ML-r²SCAN with HSE06 band edges predicts that HfRh₃ in contact with Ga₂AsP(110) (remark: this method failed a lab check) has an electron barrier of 1.02 eV. ML-r2SCAN gives the (100) surface of Tl2WO3(SeO3) (P213) an ionization potential of 6.53 eV. ML-r2SCAN gives Sc4SnC2S (P-6m2) an estimated band gap of 0.00 eV. ML-r²SCAN+rVV10 gives SiAs4Se7 (P-3m1) a bulk modulus of 43.2 GPa.